These calculated values have been blurred a little, so none is exact

[approximate hybrid DFT (HSE06)] monoclinic HfO2 (P21/c), defect pair of a Ta-on-Hf substitution and a La-on-Hf substitution: transition level above valence band (0/-1) = 4.71 eV